Surrogate-model predictions

- diamond (C), pair made of vanadium at an interstitial site and nitrogen at an interstitial site: ML-estimated HSE06 hybrid DFT (remark: shallow levels aren't counted) transition level above valence band (+1/0) 3.1 eV
- beta-Ga2O3, Cl_O-Ta_Ga complex: surrogate HSE06 (remark: shallow levels aren't counted) transition level below conduction band (+3/+2) 1.32 eV
- α-Al2O3, complex of Sc on the Al sublattice and substitutional Li on the Al site at nearest-neighbour separation: estimated HSE06 binding energy (positive if they attract) (Li_Al(+1) + Sc_Al(0) → Li_Al–Sc_Al(+1)) 0.41 eV
- zinc-blende SiGe, P occupying one Si site next to Zn at a site normally held by Si, an ordered alloy: ML-predicted HSE06 binding energy (positive if they attract) (P_Si(+1) + Zn_Si(-1) → P_Si–Zn_Si(0)) 0.4 eV
- wurtzite AlN, As on the N sublattice in the first coordination shell of the Mn interstitial: ML-predicted HSE06 binding energy (positive if they attract) (Fermi level at the conduction band's bottom) 0.49 eV
- ZrO2, Mo_int in charge state +3, monoclinic: estimated r2SCAN activation energy for migration 2.42 eV
- HfO2 (space group Pca21), complex of a hafnium vacancy and a Cu_i interstitial: ML-HSE06 (remark: shallow levels aren't counted) ε(+1/0) above the valence band maximum 1.39 eV
- AlAs (space group F-43m), Au migration by the interstitial mechanism, zinc-blende, charge +1: ML-r2SCAN migration barrier 0.43 eV
- zinc-blende GaAs, Cu_i interstitial beside a Si atom occupying a Ga site: ML-predicted HSE06 pair binding energy (Si_Ga(+1) + Cu_i(-1) → Si_Ga–Cu_i(0)) 0.71 eV
- wurtzite ZnO (space group P63mc), substitutional Mn on the Zn site with S on the O sublattice as its nearest neighbour: estimated HSE06 charge-neutral pair binding energy 0.13 eV
- Pt, Pd_Pt-V_Pt pair, fcc: ML-r2SCAN rate-limiting migration barrier 1.45 eV
- zinc-blende BN, first-neighbour pair formed by Nb at a site normally held by B and Mn occupying one B site: surrogate HSE06 complex binding energy with E_F at mid-gap 2.03 eV
- diamond cubic Si (space group Fd-3m), Co_i-O_i pair: ML-predicted HSE06 (remark: shallow levels aren't counted) transition level above valence band (+1/0) 1.11 eV
- zinc-blende GaP (space group F-43m), nearest-neighbour configuration of B substituting for Ga and substitutional Zr on the Ga site: surrogate HSE06 binding energy of the -1 complex 0.21 eV
- zinc-blende ZnTe, extra, interstitial copper atom beside molybdenum in place of one zinc atom: surrogate HSE06 binding energy (positive if they attract) (Mo_Zn(+1) + Cu_i(+1) → Mo_Zn–Cu_i(+2)) -0.13 eV
- wurtzite GaN (space group P63mc), first-neighbour pair formed by a single Ga interstitial and Re at a site normally held by Ga: ML-HSE06 binding energy for all-neutral constituents 2.62 eV